Surrogate-model predictions

Task: estimate the surrogate HSE result for a defect pair of a Li substitutional on Hf and an Al substitutional on Hf in monoclinic HfO<sub>2</sub> (P2<sub>1</sub>/c, No. 14) (remark: shallow levels aren't counted).
Answer: transition level above valence band (-2/-4) 2.26 eV